Q: What does an ML model of a dielectric-dependent hybrid + SOC give for β-AlGaO3/β-Al2O3 on β-Al0.25In0.25Ga1.5O3(010) (remark: this method failed a lab check)?
A: The electron barrier from the first layer into the second is 0.94 eV.

Q: What does ML-r2SCAN give for ordered ScTe0.5S0.5 (P21/m)?
A: The bulk modulus is 78 GPa.

Q: What does an ML model of the study of adsorption in HSE06 (starting from r2SCAN's structures) give for a (111)-oriented surface of CdO7S2 (P21/c)?
A: The adsorption energy of F by HSE06 is 2.00 eV.

Task: estimate the ML-r2SCAN+rVV10 result for amorphous B69Mg18Zr13 oxide (remark: a learned potential made the glass).
Answer: formation energy -2.78 eV/atom

Task: estimate the ML-HSE06 + SOC result for an In0.1875Al0.8125As0.6875P0.3125/AlP0.1875As0.8125 heterostructure, coherently strained to (001)-oriented In0.1875Ga0.8125As (remark: this method failed a lab check).
Answer: hole barrier from the first layer into the second 0.02 eV

Task: estimate the ML-r2SCAN+rVV10 with HSE06 band edges result for 1L WSSe (S side down) contacted by Ru(10-10) (remark: this method failed a lab check).
Answer: electron barrier 0.71 eV

Q: What does ML-r2SCAN give for the Tl impurity in Ta at T = 550 K?
A: The free energy of segregation to grain boundaries is -0.53 eV.

Q: What does ML-r2SCAN give for the dilute limit of Mo doping in In (Pm-3n)?
A: The heat of solution from its element is 1.94 eV.

Q: What does ML-r2SCAN give for La2Rh3SnYZn (P2/m)?
A: The predicted band gap is 0.00 eV.

Task: estimate the ML-r2SCAN result for Sc4PdZr12 (Im-3m).
Answer: bulk modulus 84 GPa

Task: estimate the ML-HSE06 result for AgLaSe (Pm).
Answer: predicted band gap 0.00 eV

Q: What does ML-r2SCAN with HSE06 band edges give for S on O's site in ZrO2 (P21/c) (in the growth that favours it most) (remark: further charges may be stable)?
A: The formation energy with Fermi level in mid gap is 2.07 eV.